Estimates for ideal, clean interfaces

tetragonal MnAl(201) on a hexagonal Sr(0001) substrate; surrogate r2SCAN+rVV10; W_sep: 1.75 J/m^2
Ir(111) coating on B-ended ReB2(0001) (rhenium diboride structure); surrogate r2SCAN+rVV10 (remark: this method has passed no lab check, and failed one on pairs that react); W_sep: 3.25 J/m^2
γ′-Cu3Al(100) on a TiO2(100) (P42/mnm) substrate; surrogate r2SCAN+rVV10 (remark: this method failed a lab check: work of separation); W_sep: 0.94 J/m^2
perovskite Ti3AlN(100) on an orthorhombic perovskite SrRuO3(010) substrate; surrogate r2SCAN+rVV10; W_sep: 6.57 J/m^2